Estimates for ideal, clean interfaces

tetragonal Nb5Se4(110) on top of cubic LaCd(100) by ML-r2SCAN+rVV10 → work of separation 1.77 J/m²
cubic Pd13Te3(100) on top of tetragonal TaAs(001) by ML-r2SCAN+rVV10 → work of separation 4.11 J/m²
perovskite Ti3AlN(110) on top of monoclinic HfTe3(001) by ML-r2SCAN+rVV10 → work of separation 3.35 J/m²
Pm-3m HoTl(110) on Fm-3m MgO(100) by ML-r2SCAN+rVV10 (remark: this method failed a lab check: work of separation) → work of separation 0.76 J/m²
hexagonal Pt2B(10-10) on top of antiperovskite Ti3AlC(111) by ML-r2SCAN+rVV10 → work of separation 4.99 J/m²
α-Ta(100) on top of cubic Laves phase ScNi2(100) by ML-r2SCAN+rVV10 → work of separation 4.92 J/m²
Fm-3m TiC(100) on P63/mmc PtSb(10-10) by ML-r2SCAN+rVV10 → work of separation 0.95 J/m²
F-43m VFeSb(110) on Cmcm AgCuS(010) by ML-r2SCAN+rVV10 → work of separation 2 J/m²
hexagonal Tb(0001) on top of cubic ZrRu(110) by ML-r2SCAN+rVV10 → work of separation 3.34 J/m²
α-Ga(100) on top of orthorhombic Ag3Sn(001) by ML-r2SCAN+rVV10 → work of separation 1.32 J/m²
Fm-3m Rh(111) on Pm-3n Nb3Sn(110) by ML-r2SCAN+rVV10 → work of separation 5.44 J/m²
hexagonal Pm(0001) on top of orthorhombic LaCrO3(100) by ML-r2SCAN+rVV10 (remark: this method failed a lab check: work of separation) → work of separation 2.45 J/m²
Im-3m Mo(100) on I41/amd TbPO4(110) by ML-r2SCAN+rVV10 (remark: this method failed a lab check: work of separation) → work of separation 1.55 J/m²
I41md NbP(001) on P4/nmm PbBrF(001) by ML-r2SCAN+rVV10 (remark: this method failed a lab check: work of separation) → work of separation 1.46 J/m²
L12 Ni3Si(100) on top of cubic Mo3Ge(110) by ML-r2SCAN+rVV10 → work of separation 5.07 J/m²
hexagonal SrAg5(10-10) on top of fcc Pb(110) by ML-r2SCAN+rVV10 → work of separation 1.34 J/m²